Rough figures, taken from calculations and perturbed at random

Q: What does approximate HSE06 give for the Lu_Hf-Sc_Hf pair in monoclinic HfO2 in P21/c (remark: the host may rearrange around Lu_Hf–Sc_Hf(+2); the host may rearrange around Lu_Hf–Sc_Hf(+1))?
A: The E(+2/+1) − E_VBM is -0.07 eV.

Q: What does approximate HSE06 give for a complex of C at a site normally held by O and Al occupying one Zr site at nearest-neighbour separation in Hf0.5Zr0.5O2 in hafnia's polar orthorhombic form, with Hf and Zr in alternate (001) planes?
A: The transition level above valence band (+3/0) is 3.28 eV.

Task: estimate the approximate HSE06 result for a Sn_Al substitution in wurtzite AlN.
Answer: thermodynamic charge transition level (+1/-1) from the valence band 5.01 eV

Q: What does approximate HSE06 give for the Bi_Si-Pt_Si pair in silicon?
A: The ε(+1/0) referenced to the valence band edge is 0.7 eV.